Learned estimates of DFT results for materials that may not exist.

Calculations on a tetragonal Er₄Zn₄AsP₃O₄(102) slab (P4/nmm) with ML-r2SCAN+rVV10 (remark: 4f levels left out) yield an E_vac − E_VBM of 3.87 eV. Calculations on V_Si[0] in monoclinic GeSiSe₃ (P2₁/c) (Si-rich) with ML-r2SCAN+rVV10 yield a defect formation enthalpy ΔHf of 2.52 eV. Calculations on cubic Rb₂AgF₆ (Fm3̄m) with ML-r2SCAN+U yield an electron effective mass m* of 6.3 m_e. With ML-HSE06, we obtain for Cd_Te in monoclinic MgZn₃CdTe₃Se₂ (Pm) (remark: further charges may be stable) an acceptor level (0/−1) above Ev of 1.73 eV. Calculations on Pnma GdScO₃(110) on P4₁2₁2 SiO₂(100) with ML-r2SCAN+rVV10 with HSE06 band edges (remark: 4f levels left out) yield a valence band offset (GdScO₃ relative to SiO₂) of 1.44 eV. With ML-r2SCAN+rVV10 with HSE06 band edges, we obtain for a P6₃/mmc C(0001)/I4̄2d MgSiAs₂(110) stack (remark: this method failed a lab check) an n-SBH of 0.87 eV. Calculations on La2H2TeS (P-3m1) with ML-r²SCAN yield a static dielectric constant ε0 of 17.2. Calculations on Sr2YScS5 (Cmc21) with ML-r2SCAN and r2SCAN+rVV10 yield a static dielectric constant ε0 of 15.1.